Neural-network predictions

With ML-HSE06, we obtain for laurionite-type barium hydroxide chloride an estimated band-gap energy of 6.43 eV.
With ML-r2SCAN, we obtain for ordered Rb₀.₈K₀.₂F in I4/m, No. 87 an electron effective mass m* of 0.49 m_0.
Calculations on BaGa₂As₂ in P2/m, No. 10 (for T = 300 K) with ML-r2SCAN yield a lattice thermal conductivity without isotope scattering of 3.21 W m⁻¹ K⁻¹.
Calculations on glassy Al₁₅As₁₄Se₇₁ with ML-HSE06 (remark: a learned potential made the glass) yield an estimated E_g (without band tails) of 2.13 eV.
With ML-HSE06 + SOC, we obtain for the junction between AlGaAs (6.25% Al) and GaAsSb (31.25% Sb) on MgS₀.₉₃₇₅Se₀.₀₆₂₅(110) (remark: this method failed a lab check) a valence band discontinuity ΔE_v (positive if higher in Al₀.₀₆₂₅Ga₀.₉₃₇₅As) of -0.50 eV.
Calculations on amorphous Ge30Sb11Si5Se54 with ML-r²SCAN+D3 (remark: a learned potential made the glass) yield an estimated E_g (without band tails) of 1.53 eV.
Calculations on monolayer PtS₂ in contact with TiS₂ with ML-r²SCAN+rVV10 yield a work of separation without relaxation of 0.26 J/m2.
Calculations on HgZn₁₅Si₈O₄₀ in P1, No. 1 with ML-r2SCAN yield a heat of formation of -1.83 eV/atom.
With ML-r²SCAN with HSE06 band edges, we obtain for yttrium replacing aluminum in LAO in R3̄c, No. 167 (at the allowed chemical potentials that minimize its formation energy) (remark: further charges may be stable) a defect formation energy E^f for a mid-gap Fermi level of 3.06 eV.
Calculations on arsenic replacing selenium in AgIn₂PSe₂ in I4̄m2, No. 119 with ML-DD-RSH-CAM (remark: further charges may be stable) yield an ε(0/−) − E_v of 0.93 eV.
With ML-r²SCAN+rVV10, we obtain for Mo(110) on O-ended PtCoO2(01−11) (delafossite structure) (remark: this method failed a lab check) a work of separation of 3.73 J/m2.
With ML-r²SCAN with hybrid band edges, we obtain for Dy₀.₆Tb₀.₄O₁.₅ in contact with GaN (remark: a learned potential made the glass; this method failed a lab check; 4f levels left out) a conduction band offset (Dy₀.₆Tb₀.₄O₁.₅ relative to GaN) of 1.24 eV.
With ML-r2SCAN, we obtain for BaCa₂MoO₆ in R3̄, No. 148 a heat of formation of -2.85 eV/atom.
With an ML model of a learned potential, we obtain for glassy Ge₂₄Te₄₁Se₃₅ a density ρ of 4.73 g cm⁻³.
With ML-r²SCAN+rVV10, we obtain for P4/mmm NbIr(100) on I4/mmm WSi2(110) (remark: this method failed a lab check) a work of separation of 4.93 J/m2.
Calculations on Mg₀.₇Ta₀.₃O₁.₄₅ in contact with InGaAs₂ with ML-r²SCAN with hybrid band edges (remark: a learned potential made the glass; this method failed a lab check) yield a conduction band offset (Mg₀.₇Ta₀.₃O₁.₄₅ relative to InGaAs₂) of 2.75 eV.